However they are worded, all statements below give machine-learned estimates of the named method's results, not calculations or measurements. Some random noise has been added.

The predicted relaxed work of separation (impurity left on the energetically preferred surface) for Sn(100) bonded to Ni2Si(210) (Co2Si structure) with Cl at 11.3 atoms per nm² in between (remark: not checked against measurements), using ML-estimated r2SCAN, is about 0.5 J/m2.
For Pt3Sn(111) on InTaO4(010) (wolframite structure) with 10.7 C atoms per square nanometre between them (remark: this method failed a lab check: a work of adhesion's change between two substrates), the relaxed work of separation expected from ML-estimated r2SCAN+rVV10 is 0.9 J/m².
Going by ML-estimated r2SCAN, the relaxed adhesion energy (work per area to split the interface, minimized over which surface keeps the impurity) for the Tl(0001)-on-ζ-Fe2N-type Mo2C(110) interface carrying F at a dose of 3.3e14 cm^-2 (remark: not checked against measurements) should be 0.7 J/m².
Q: What is the ML-estimated r2SCAN film-substrate work of separation (including relaxation, with the impurity remaining on the surface where it is more stable) for a layer of Cu(111) on a substrate of TiSi-ended Mn5Si3-type Ti5Si3(10-11) with 2.5 atoms of H per square nanometre sandwiched between them (remark: not checked against measurements)? A: 2.6 J/m2.
As for SiC(11-20) (4H structure) coated with Sn(100), with 7.5 atoms/nm² of O at the boundary (remark: this method failed its lab check), the work of separation with ML-estimated r2SCAN+rVV10 comes out at 2.8 J/m2.
For the relaxed work of separation (impurity left on the energetically preferred surface) for an interface holding Cr impurities at 4.0e14 cm⁻² between Cr(110) and N-ended TaN(0001) (tungsten carbide structure) (remark: this method has passed no lab check, and failed one on pairs that react), the ML-estimated r2SCAN+rVV10 value is 3.71 J/m².
With the ML-estimated r2SCAN+rVV10 functional, the relaxed interfacial work of separation for BeAl2O4(100) (olivine structure) covered first with 10.4 atoms of S per square nanometre and then with Ag(001) (remark: this method failed a lab check: a work of adhesion's change between two substrates) works out to 0.92 J/m².
Applied to In(101) on ZrC(110) (rock salt structure) with 0.45 ML of Cl between them (remark: not checked against measurements), ML-estimated r2SCAN gives the impurity-modified work of separation as 1.21 J/m2.
With exchange and correlation described by ML-estimated r2SCAN+rVV10, the film-substrate work of separation (including relaxation, with the impurity remaining on the surface where it is more stable) for Pd(001) bonded to BaO-ended BaTiO3(001) (cubic perovskite structure) with S at an areal density of 12.6 nm^-2 in between (remark: this method failed a lab check: a work of adhesion's change between two substrates) is 0.9 J/m².
Note on a film of Al(001) on TiSi2(001) (C49 structure) with Zr impurities at 9.5e14 cm⁻² at the interface (remark: this method has passed no lab check, and failed one on pairs that react): work of separation after relaxation with ML-estimated r2SCAN+rVV10 is 3.6 J/m2.
The ML-estimated r2SCAN relaxed work of separation for the In(101)/N-ended tungsten carbide-type TaN(0001) interface with 0.86 ML of P (remark: not checked against measurements) is about 0.58 J/m2.
ML-estimated r2SCAN interfacial work of separation for the Au(111)/B-ended aluminium diboride-type NbB2(0001) stack with 1.1e15 atoms/cm² of Cl between the layers (remark: not checked against measurements): 0.57 J/m2.
Q: What is the ML-estimated r2SCAN relaxed work of adhesion for Au(111) deposited over 2.4 atoms of F per square nanometre on fluorite-type NiSi2(110) (remark: not checked against measurements)? A: about 0.9 J/m2.
[ML-estimated r2SCAN] The relaxed work of separation (impurity left on the energetically preferred surface) for a layer of In(101) on a substrate of WSi2(001) (molybdenum disilicide structure) with S at 8.5 atoms per nm² sandwiched between them (remark: not checked against measurements) is 0.6 J/m2.
Estimated work of separation (relaxed, with the impurity staying on whichever surface gives the lower energy) for the RuAl(110)-on-β-YF3-type YF3(111) interface carrying a sheet density of 6.7e14 B atoms per cm² (remark: not checked against measurements) (ML-estimated r2SCAN): 0.41 J/m².
